# Learned estimates of DFT results for real and hypothetical materials

ML-r²SCAN+rVV10 run on amorphous 63.7SnO₂·24.6ZnO·11.7Ga₂O₃ (remark: a learned potential made the glass) finished: mean bond length = 2.024 Å
ML-r²SCAN+rVV10 run on amorphous Si56La44 oxide (remark: a learned potential made the glass) finished: mean bond length = 2.153 Å
ML-r²SCAN+rVV10 run on a-Ti₂₀Si₆Se₇₄ (remark: a learned potential made the glass) finished: mean bond length = 2.381 Å
ML-r²SCAN+rVV10 run on amorphous N80Ni20 oxynitride with 70% N (remark: a learned potential made the glass) finished: mean bond length = 1.883 Å
ML-r²SCAN+rVV10 run on amorphous Al33Te34Se33 (remark: a learned potential made the glass) finished: mean bond length = 2.469 Å
ML-r²SCAN+rVV10 run on amorphous 51.9HfO₂·25.2Al₂O₃·23La₂O₃ (remark: a learned potential made the glass) finished: mean bond length = 2.177 Å
ML-r²SCAN+rVV10 run on amorphous Zr43La28Si16Hf13 oxide (remark: a learned potential made the glass) finished: mean bond length = 2.200 Å
ML-r²SCAN+rVV10 run on amorphous Zr69Zn31 oxide (remark: a learned potential made the glass) finished: mean bond length = 2.101 Å
ML-r²SCAN+rVV10 run on a-In₂₀Sb₈Te₆₄Se₈ (remark: a learned potential made the glass) finished: mean bond length = 2.848 Å
ML-r²SCAN+rVV10 run on amorphous B85Hf15 oxynitride with 48% N (remark: a learned potential made the glass) finished: mean bond length = 1.624 Å
ML-r²SCAN+rVV10 run on a-Ge₂₀Te₁₀Se₇₀ (remark: a learned potential made the glass) finished: mean bond length = 2.412 Å
ML-r²SCAN+rVV10 run on a-In₈Ge₇Se₇₅S₁₀ (remark: a learned potential made the glass) finished: mean bond length = 2.429 Å